tetragonal Ca5La10Sn9 (P4mm)
functional: ML-r2SCAN
bulk modulus B: 45 GPa